Values estimated by a neural network for known or invented materials:

Crystal & Space group & Functional & Result \\
\hline
orthorhombic La$_{3}$PtCu$_{3}$ & Imm2 & ML-DFT (r2SCAN) & luminous transmittance of a 10 nm thick film 38.7 % \\
tetragonal Zn$_{2}$Rh$_{5}$SnB$_{2}$ & P4/mbm & ML-DFT (r2SCAN) & cohesive energy with SOC 4.94 eV atom⁻¹ \\
La3In2Ga2 & C2/m & ML-DFT (r2SCAN) & ρλ along the most favorable axis 19.9 ×10⁻¹⁶ Ω m² \\
monoclinic Sc$_{5}$Cu$_{2}$ & C2/c & ML-DFT (r2SCAN) & spectral reflectance R(λ) at 633 nm 54.4 % \\